Estimated by a model fitted to DFT

Q: What does surrogate HSE06 give for a nearest-neighbor pair of interstitial Mn and Hf in place of one Ga atom in wurtzite GaN (remark: shallow levels aren't counted)?
A: The CBM-referenced depth of ε(+4/+3) is 3.13 eV.

Task: estimate the surrogate HSE06 result for the P_O substitutional defect with a single C interstitial as its nearest neighbour in α-quartz SiO2 (remark: shallow levels aren't counted).
Answer: ε(+3/+2) measured down from the conduction band edge 7.61 eV

Q: What does ML-predicted HSE06 give for a single Be interstitial paired with O at a site normally held by C at nearest-neighbour distance in diamond (remark: shallow levels aren't counted)?
A: The transition level below conduction band (+2/+1) is 4.92 eV.

Q: What does ML-predicted HSE06 give for C on the Ge site paired with Te on the Ge site in germanium (remark: shallow levels aren't counted)?
A: The +1/0 level below the conduction band minimum is 0.25 eV.

Q: What does surrogate HSE06 give for Nb on Ga's site next to O on As's site in zinc-blende GaAs (remark: shallow levels aren't counted)?
A: The distance of the +1/-1 level below the conduction band is 0.38 eV.

Q: What does ML-predicted HSE06 give for a complex of C replacing a Ga atom and Li on the Ga site in monoclinic Ga2O3 (remark: shallow levels aren't counted)?
A: The depth of the +1/0 level below the CBM is 2.95 eV.

Task: estimate the ML-predicted HSE06 result for Al on Zr's site next to interstitial Mn in ZrSiO4 (I41/amd) (remark: shallow levels aren't counted).
Answer: distance of the +3/+2 level below the conduction band 4.88 eV

Task: estimate the estimated HSE06 result for a single Co interstitial and Co at an interstitial site side by side in hafnon (HfSiO4) (remark: shallow levels aren't counted).
Answer: E_C − ε(-1/-2) 0.79 eV

Q: What does estimated HSE06 give for the first-neighbour pair formed by the Ba_Al substitutional defect and the Zn-on-Al substitution in alpha-Al2O3 (remark: shallow levels aren't counted)?
A: The 0/-1 level below the conduction band minimum is 6.52 eV.